# Surrogate-model predictions for materials that may not exist (not calculations)

compound	symmetry	case	theory	remark	result
Pd2YCd4	R-3m	-	ML-r²SCAN	-	incompressibility 84 GPa
monoclinic In2Rh2Ba3	No. 12	-	ML-r²SCAN+rVV10	-	formation enthalpy -0.42 eV per atom
BaF2 (111) grown on SrCO3 (101)	-	-	ML-r²SCAN+rVV10 with HSE06 band edges	-	valence band offset ΔE_v (positive if lower in SrCO3) -2.20 eV
monoclinic GeS2O6	No. 14	Nb on the Ge site	ML-r²SCAN with HSE06 band edges	further charges may be stable	(0/-1) CTL above the VBM 4.51 eV
tetragonal RuFe4Pd5	No. 123	-	ML-r²SCAN	-	incompressibility 189 GPa
crystalline Ti3ScN4 on amorphous ZrO2	-	-	ML-r²SCAN	a learned potential made the glass	work per unit area to separate the interface without relaxation 1.98 J/m2
SnO monolayer on a CuZn (110) electrode	-	-	ML-r²SCAN+rVV10	-	energy per unit area to separate the interface into unrelaxed slabs 0.91 J/m2
rhombohedral Co6SrS8(01-12)	No. 148	-	ML-r²SCAN	-	work function φ 5.06 eV
SiGe (110) covered by ZrZn2	-	-	ML-r²SCAN	-	interfacial energy per unit area (γ_int) 0.29 J/m2
AgMn(TeO4)2	P-1	-	ML-r²SCAN	-	CBM effective mass 1.28 m0
triclinic Al2Ni2La	No. 2	-	ML-r²SCAN	-	shear modulus of elasticity 35.5 GPa
KSbO3/K0.5Ag0.5SbO3 (substrate: KNbO3(001))	-	-	an ML model of a dielectric-dependent hybrid+SOC	this method failed a lab check	valence band offset ΔE_v (positive if lower in K0.5Ag0.5SbO3) -0.71 eV
tetragonal Cs2SbCoCl5(101)	No. 123	-	ML-r²SCAN	-	VBM depth below vacuum 4.60 eV
GaBa/amorphous Al2O3	-	-	ML-r²SCAN	a learned potential made the glass	work per unit area to separate the interface without relaxation 1.79 J/m2
Sc5Al3	I4/mcm	(112) surface	ML-r²SCAN+rVV10	-	γ_surf 1.55 J/m2
cubic Mg16S15I	No. 217	-	ML-r²SCAN	-	predicted VBM–CBM gap 0.00 eV
a-GeO2-HfO2-Ta2O5 (26.7 mol% HfO2 and 2.6 mol% Ta2O5, balance GeO2)	-	-	ML-r²SCAN	a learned potential made the glass	dielectric constant κ (static) 9.1
orthorhombic Li4As3	No. 62	-	ML-r²SCAN	-	plasma frequency 2.63 eV
orthorhombic AcVMnO6(102)	No. 60	from the bulk band edges	ML-r²SCAN+U	-	VBM depth below vacuum 6.72 eV
trigonal Al2Ti2C3	No. 164	-	ML-r²SCAN	-	plasma frequency 3.41 eV
monoclinic Cr5AgS8	No. 11	vacancy-mediated S self-diffusion, ion charge: -2, path: the easiest	ML-HSE06 on a learned potential's paths	-	migration barrier 1.22 eV
body-centered cubic molybdenum	-	Cu at infinite dilution	ML-r²SCAN	-	E_sol relative to the pure solute element 1.12 eV
IrGe4 (0001)/Ru (10-10)	-	-	ML-r²SCAN+rVV10	this method failed a lab check	work of separation W_sep 4.09 J/m2
amorphous Y0.7N0.3O1.5 on 4H-SiC	-	-	ML-r²SCAN with hybrid band edges	a learned potential made the glass; this method failed a lab check	electron tunneling barrier 0.03 eV
YCa3(AsO4)(SO4)3	P-4m2	-	ML-r²SCAN	-	incompressibility 85 GPa
orthorhombic Sn5TiO12	No. 65	Se on the O site, at the allowed chemical potentials that minimize its formation energy	ML-r²SCAN with HSE06 band edges	further charges may be stable	formation energy (E_F = E_g/2) 2.69 eV
cubic Pt4BaGe12	No. 225	neutral Ge vacancy, germanium-rich environment	ML-r²SCAN	-	formation enthalpy 0.78 eV
orthorhombic ZnBe2Hf2(010)	No. 65	-	an ML model of the study of adsorption in HSE06 (starting from r²SCAN's structures)	-	ΔE_H* (HSE06) -1.01 eV
Ca2SrWO6	C2/m	-	ML-r²SCAN+U	-	predicted VBM–CBM gap 3.54 eV
BaSrYTlF10	P3m1	-	ML-r²SCAN	-	total (electronic + ionic) dielectric constant 12.2
largely disordered Al3Ru/amorphous ZrO2	-	-	ML-r²SCAN	a learned potential made the glass; this method failed a lab check	effective work function (EWF) 3.61 eV
tetragonal W2SnO6(301)	No. 136	-	ML-r²SCAN+U+rVV10	-	γ_surf 1.28 J/m2